Within ML-DFT-r2SCAN, ordered BaPd2In0.5Ga1.5 (R3m, rhombohedral) is found to have a plasma frequency along the direction where it is lowest of 2.85 eV.